# Values estimated by a neural network for real and hypothetical materials (not calculations)

Calculations on a lithium dopant on a calcium site (Li_Ca) in CaHf2O5 in P-1, #2 with ML-r²SCAN with HSE06 band edges (remark: further charges may be stable) yield an acceptor ionization energy (0/-1) of 1.16 eV.
Calculations on MnSrF6 in P-3 with ML-HSE06 yield an estimated E_gap of 5.39 eV.
Calculations on a-Ga27Sb28Se45 (at.%) with ML-r²SCAN+rVV10 (remark: a learned potential made the glass) yield an E of 34.0 GPa.
With ML-r²SCAN+rVV10, we obtain for a-(Na2O)0.74(Sc2O3)0.26 (remark: a learned potential made the glass) an E of 49.8 GPa.
With ML-HSE06, we obtain for a-Si0.56Sc0.19Al0.14La0.11O1.273N0.338 (remark: a learned potential made the glass) an estimated gap with tail states of 4.54 eV.
Calculations on a CoSi2(111) contact to ML Sb2Te3 with ML-r²SCAN+rVV10 yield an unrelaxed work of separation W_sep of 0.66 J/m2.
Calculations on AlBeCuS7Si2 in P31, #144 with ML-r²SCAN and r²SCAN+rVV10 yield a static dielectric constant ε_0 of 7.4.
With ML-r²SCAN+rVV10 with HSE06 band edges, we obtain for a tellurium dopant on a bismuth site (Te_Bi) in Ba14Be7Bi15NiTm in P-1, #2 (remark: further charges may be stable; 4f levels left out) an E(+1/0) - E_VBM of 0.72 eV.